Properties predicted by machine learning for materials that may not exist (not first-principles results):

Crystal	Symmetry	Case	Theory	Result
orthorhombic Ge2SiO4	Pbcn	at 300 K	ML-r2SCAN+U	median speed (heat carriers) 2.6 km/s
tetragonal SrPdBr4	I4/mcm	-	ML-r2SCAN meta-GGA	vibrational free energy (200 K) -16 meV/atom